beryllium in palladium at 500 K
functional: ML-DFT-r2SCAN
grain boundary segregation free energy: -0.5 eV

Tl-doped hcp-Co at 900 K
functional: ML-DFT-r2SCAN
grain boundary segregation free energy: -0.8 eV

Ba in Cu at 850 K
functional: ML-DFT-r2SCAN
grain boundary segregation free energy: -2.3 eV

gallium in copper at 800 K
functional: ML-DFT-r2SCAN
grain boundary segregation free energy: -0.2 eV

magnesium in copper at 650 K
functional: ML-DFT-r2SCAN
grain boundary segregation free energy: -0.5 eV

rhodium in tantalum at 500 K
functional: ML-DFT-r2SCAN
grain boundary segregation free energy: -0.6 eV

Mn in W at 600 K
functional: ML-DFT-r2SCAN
grain boundary segregation free energy: -0.7 eV

nitrogen in tantalum at 450 K
functional: ML-DFT-r2SCAN
grain boundary segregation free energy: -1.3 eV